Estimates, from a fitted model

For each compound: ML-estimated elastic constant C12 [GPa]; ML-estimated thermal conductivity [W/mK]; ML-estimated volume per atom V₀ [Å³]
Ti0.85Zr0.15 80, 16.8, 18.4
Nd21Fe8N7Si12 54, 1.83, 20
Ti1.056Fe1.839Mo0.0388Mn0.0662 (#194) 90, 10.4, 13.0
Cu0.85Co0.15O 100, 3.86, 10.4
GdI3O12 32, 2.39, 15.0
F2 3.6, 2.33, 15.2
DyAg2SiGe 62, 30.1, 18.8
Sr4Ga2NiGe2O12 80, 2.61, 12.7
CrNiGe 110, 4.30, 12.8
EuBaHCl3 18, 1.30, 26
Mn3Al2(GeO4)3 120, 3.92, 10.4
SBr3 4.6, 1.08, 31
Ti2Zn6Os3 130, 13.2, 14.4
Cu(AgO)2 55, 2.20, 13.8
selenium hexafluoride 3.4, 1.47, 14.8
Al0.08Au0.72Co6.32W0.88 160, 16.8, 11.9
HoCo6Si6 100, 21.1, 12.5
MgIn2 39, 69, 24
Mg0.05Zn0.95Te (P63mc) 40, 5.0, 28
Ti0.8613Cl0.0087Al2 66, 32.9, 15.9
SrMg(CO3)2 66, 3.14, 11.3
LuNi2CO2 120, 13.1, 11.1
YbVS4 (I41/amd) 22, 2.21, 21